Estimates from a network trained on simulations for possibly hypothetical materials.

monoclinic Ni₃Sn₄ (001) on a trigonal CaMg₂As₂ (0001) substrate; ML-r2SCAN+rVV10 (remark: this method failed a lab check); separation work: 1.08 J/m2
F8 K2 Pb1 Rb1 [P2/m, monoclinic], antisite F on the Pb sublattice, in the growth limit that most favours this defect; ML-r2SCAN with HSE06 band edges (remark: further charges may be stable); formation energy with the Fermi level at midgap: 3.47 eV